β-NaFeO2-type MgSiN2 (100)/Ga (010) interface; ML-r2SCAN+rVV10 (remark: this method failed a lab check); work of separation W_sep 1.8 J/m²
SrSnO3/AgTaO3 on GdScO3(001); an ML model of a dielectric-dependent hybrid+SOC (remark: this method failed a lab check); electron barrier from SrSnO3 into AgTaO3 -0.1 eV
Sr4ZnGa2 (space group No. 139); ML-r²SCAN; compression modulus 25 GPa
Ba3NiScGeO4 (space group P4/nmm); ML-r2SCAN+rVV10; compression modulus 84 GPa
Zr6Fe3Co2Pt (space group P4/mmm); ML-r²SCAN; shear modulus 56 GPa
Ag7Hf6F31 (space group No. 148); ML-HSE; ion-clamped dielectric constant 2.6
YSb/GaN (10-10) interface; ML-r²SCAN; interfacial energy 0.8 J/m²
BaPtSb (10-13) surface (space group No. 187); ML-r²SCAN; electron work function 3.3 eV